crystal; symmetry; theory; surface energy [J/m²]
NaZnAlN2 (001); P2/m, #10; ML-r2SCAN; 0.9
Si3N4 (12-30); P6_3/m, #176; ML-r2SCAN; 2.8